Estimates for ideal, clean interfaces

Calculations on a CsAuCl3(112)/BaTiF6(10-10) junction with ML-estimated r2SCAN+rVV10 yield a separation work of 0.16 J m-2.
With ML-estimated r2SCAN+rVV10, we obtain for I-4 Ni3P(101) on Fd-3m C(111) (remark: this method failed a lab check: work of separation) a separation work of 4.83 J m-2.
Calculations on a SnF4(001)/ZnCr2O4(100) junction with ML-estimated r2SCAN+rVV10 yield a separation work of 1.62 J m-2.
With ML-estimated r2SCAN+rVV10, we obtain for a Ta(100)/NiSb2(101) junction a separation work of 2.95 J m-2.
With ML-estimated r2SCAN+rVV10, we obtain for a Nb4O5(100)/Pd2Ge(10-10) junction a separation work of 3.2 J m-2.
With ML-estimated r2SCAN+rVV10, we obtain for a Zr3Te(100)/NaErS2(10-14) junction (remark: this method failed a lab check: work of separation) a separation work of 1.16 J m-2.
Calculations on a SrCaSi(001)/Y6WO12(11-20) junction with ML-estimated r2SCAN+rVV10 yield a separation work of 1.52 J m-2.
With ML-estimated r2SCAN+rVV10, we obtain for a HoRh(110)/Ir3Ge7(110) junction a separation work of 2.93 J m-2.
With ML-estimated r2SCAN+rVV10, we obtain for Pm-3m VTc(110) on Pnma LaYO3(100) (remark: this method failed a lab check: work of separation) a separation work of 2.03 J m-2.
Calculations on P4/mmm Sr2Nb5O9(001) on P63/mmc AgAlO2(10-10) with ML-estimated r2SCAN+rVV10 (remark: this method failed a lab check: work of separation) yield a separation work of 1.27 J m-2.
Calculations on a ScSb(100)/ThNi2(10-11) junction with ML-estimated r2SCAN+rVV10 yield a separation work of 1.8 J m-2.
With ML-estimated r2SCAN+rVV10, we obtain for a PtGe2(101)/CaCd2Sb2(10-11) junction (remark: this method failed a lab check: work of separation) a separation work of 1.04 J m-2.
Calculations on a KHoS2(0001)/CaH2(001) junction with ML-estimated r2SCAN+rVV10 yield a separation work of 0.28 J m-2.
With ML-estimated r2SCAN+rVV10, we obtain for a Dy(0001)/rhombohedral MoS2(0001) junction (remark: this method failed a lab check: work of separation) a separation work of 1.77 J m-2.
Calculations on a Nb3Ge(100)/RbSmSe2(0001) junction with ML-estimated r2SCAN+rVV10 (remark: this method failed a lab check: work of separation) yield a separation work of 0.43 J m-2.
Calculations on a hexagonal CdS(11-20)/hexagonal CdSe(11-20) junction with ML-estimated r2SCAN+rVV10 yield a separation work of 0.93 J m-2.
Calculations on a LaCuO3(11-20)/Ga2Te5(101) junction with ML-estimated r2SCAN+rVV10 (remark: this method failed a lab check: work of separation) yield a separation work of 1.12 J m-2.
With ML-estimated r2SCAN+rVV10, we obtain for a GdSb(100)/Pd(100) junction a separation work of 3.12 J m-2.
Calculations on a PbS(111)/Ba3In2O6(001) junction with ML-estimated r2SCAN+rVV10 yield a separation work of 0.46 J m-2.
Calculations on a Pd2Si(11-21)/Ta6S(001) junction with ML-estimated r2SCAN+rVV10 yield a separation work of 4.26 J m-2.
With ML-estimated r2SCAN+rVV10, we obtain for P-4m2 InGaP2(100) [zincblende (110)] on Pnma LaGaO3(100) a separation work of 1.43 J m-2.
Calculations on a bcc W(100)/Ti8C5(0001) junction with ML-estimated r2SCAN+rVV10 yield a separation work of 5.51 J m-2.
Calculations on the Ni(001)–TaN(110) (rock salt type) interface with ML-estimated r2SCAN+rVV10 (remark: this method has passed no lab check, and failed one on pairs that react) yield an ideal work of separation (W_sep) of 4.03 J m-2.
With ML-estimated r2SCAN+rVV10, we obtain for a ZrMo2(110)/CdP2(110) junction (remark: this method failed a lab check: work of separation) a separation work of 3.18 J m-2.
With ML-estimated r2SCAN+rVV10, we obtain for a TaNi3(001)/CuGaSe2(110) junction (remark: this method failed a lab check: work of separation) a separation work of 2.11 J m-2.
With ML-estimated r2SCAN+rVV10, we obtain for a NaI(110)/KPrTe2(10-14) junction a separation work of 0.34 J m-2.
Calculations on a BaAg2(011)/V(110) junction with ML-estimated r2SCAN+rVV10 yield a separation work of 1.96 J m-2.
Calculations on Ba(110) on Sr-ended SrVO3(001) (cubic perovskite structure) with ML-estimated r2SCAN+rVV10 (remark: this method has passed no lab check, and failed one on pairs that react) yield an ideal work of separation (W_sep) of 0.79 J m-2.
With ML-estimated r2SCAN+rVV10, we obtain for Pm-3m ThRh3(100) on C2/m TiO(20-1) a separation work of 4.67 J m-2.
With ML-estimated r2SCAN+rVV10, we obtain for a Ti2AlN(0001)/Ir3Si(001) junction a separation work of 6.93 J m-2.
With ML-estimated r2SCAN+rVV10, we obtain for I41/amd WB(001) on P4132 Ta3Al2C(100) a separation work of 4.3 J m-2.
With ML-estimated r2SCAN+rVV10, we obtain for P63/mcm Ti5Si3(10-11) on I4/mmm Ba4As2O(110) (remark: this method failed a lab check: work of separation) a separation work of 1.59 J m-2.